Estimates, from a fitted model

# ML-estimated band gap [electron-volts]
cesium selenide Cs2Se, 3.26
PtCrSbSe6, 0.60
Cs2AgBiBr3.24I2.76, 2.08
Bi2Ag2Al2Se3Cl8, 1.99
BaPdV2O7, 1.60
Zn3P1.2As0.8, 1.08
CTaO3, 2.67
cobalt chloride CoCl3, 2.27
Li2Sn3Ni0.98Pt0.02S8, 1.30
iron manganese selenide Fe0.04Mn0.96Se, 2.87
lead zirconium titanium oxide PbZr0.43Ti0.57O3, 3.60
RhAsO4, 1.91
Si0.96C0.04, 0.99
iridium silver antimonide Ir0.94Ag0.06Sb3, 0.29
Dy0.05Lu1.95Si2O7, 7.17
PdS0.92O0.08, 0.96